At the ML-r²SCAN+rVV10 level, Rh(111) on top of ThH2-type Pt<sub>2</sub>Si(112) (remark: this method failed a lab check) shows a work of separation of 3.86 J/m².

According to ML-DFT (r2SCAN), Ti<sub>3</sub>IrC (Imma, orthorhombic) has an estimated band gap of 0.00 eV.

According to ML-DFT (r2SCAN), Ca<sub>3</sub>Ta<sub>8</sub>In<sub>3</sub>Si<sub>2</sub>Ni<sub>5</sub> (P1, triclinic) has a shear modulus of 59 GPa.

According to an ML model of a dielectric-dependent hybrid+SOC, β-Al1.25In0.5Ga0.25O3/β-Al0.25In0.5Ga1.25O3 on β-Al0.5Ga1.5O3(001) (remark: this method failed a lab check) has an electron barrier from the first layer into the second of -0.63 eV.

According to ML-RPBE, the Zr<sub>10</sub>Sc<sub>4</sub>Ga<sub>8</sub>Cu<sub>15</sub> (100) surface (F-43m, cubic) has an adsorption energy of O by RPBE of -3.01 eV.

According to ML-DFT (r2SCAN), the Ag<sub>3</sub>Au<sub>2</sub>Ba (010) surface (Fddd, orthorhombic) has a surface energy of 0.70 J/m2.

According to ML-HSE06+SOC, the junction between AlAsP (43.75% P) and ZnSe on GaAs(001) (remark: this method failed a lab check) has an electron barrier from the first layer into the second of 0.07 eV.

According to ML-r²SCAN+rVV10, monolayer GaTe on ZrN(100) has a unrelaxed work of separation of 1.00 J/m².

According to ML-PBEsol+SOC, RhTe4 (Fmmm) has a phonon-limited resistivity at 300 K of 53 μΩ cm.

According to ML-DFT (r2SCAN), In<sub>3</sub>SbTe<sub>2</sub> (P-3m1, trigonal) has an estimated band gap of 0.00 eV.

According to ML-hybrid DFT (HSE06), Ca<sub>3</sub>Cd<sub>6</sub>Sn<sub>3</sub>O<sub>14</sub> (Amm2, orthorhombic) has an electronic permittivity of 4.57.

According to ML-r²SCAN+rVV10, a rhombohedral InGaZnO<sub>4</sub>(11-20)/tetragonal Ni<sub>3</sub>P(110) stack (remark: this method failed a lab check) has a work of separation of 1.51 J/m².